A fitted model's guesses for materials that may not exist:

compound, functional, valence band lineup (film measured from the substrate) [eV]
"Bi₂In₄S₉(100) [P2₁/m]/indium phosphide (111)A [F-43m], coincidence cell 2", ML-r2SCAN+rVV10 with HSE06 band edges, -1.23